# Approximate values from a learned model (not simulated directly)

ML-r2SCAN+rVV10 run on iridium(100)/single-layer MoSSe (Se side down) contact finished: unrelaxed W_sep = 1.59 J m⁻²
ML-r2SCAN+rVV10 run on Cs8HI4Cl3 (space group No. 166) finished: hole effective mass = 17.5 m0
ML-r2SCAN+rVV10 run on film of tantalum hemicarbide (0001) (P-3m1) on Ta2AlC(0001) (P6_3/mmc) (remark: this method failed a lab check) finished: work per unit area to separate the interface into two free surfaces = 6.45 J m⁻²
ML-r²SCAN run on HgZn4Se4S (space group No. 44) finished: lattice contribution to the thermal conductivity at 300 K (directional average, single isotope per element, r2SCAN + BTE) = 3.3 W/(m·K)